Learned estimates of DFT results for materials that may not exist (not first-principles results)

Formula, Functional, Remark, Result
rock salt-structured LiF(001) with a Fe(110) overlayer, ML-r2SCAN+rVV10, this method failed a lab check, interfacial work of separation 0.40 J/m²
amorphous In11S23Si19Te39Se8, an ML model of a learned potential, -, mass density ρm 3.96 g/cm^3